{"formula": "monoclinic ZnAgBSe3", "sg": "P2_1, No. 4", "xc": "ML-r2SCAN+rVV10", "bulk modulus [GPa]": 61}
{"formula": "orthorhombic GaScN2", "sg": "Pnma, No. 62", "xc": "ML-HSEsol", "remark": "without LO-TO splitting", "highest optical phonon frequency at Γ [cm-1]": 746}
{"formula": "β-Al0.75Ga1.25O3/β-AlGaO3 (substrate: β-Al1.25Ga0.75O3(010))", "xc": "an ML model of a dielectric-dependent hybrid + spin-orbit coupling", "remark": "this method failed a lab check", "valence band offset of β-Al0.75Ga1.25O3 with respect to β-AlGaO3 [eV]": 0.03}
{"formula": "hexagonal MgS", "sg": "P6_3mc, No. 186", "case": "(11-20) slab", "xc": "ML-r2SCAN", "surface energy γ [J/m2]": 0.63}